Machine-learning estimates for possibly hypothetical materials (not simulated directly):

TiVSb (F4̄3m, no. 216) was studied in ML-r2SCAN, quasi-harmonic to first order, where its mean linear thermal expansion coefficient at room temperature from r2SCAN equals 8 10⁻⁶/K.

Within ML-r2SCAN+rVV10, averaged at 300 K, C₅H₅BrClN (Pca2₁, no. 29) is found to have a ⟨m_h*⟩ of 5 m_e.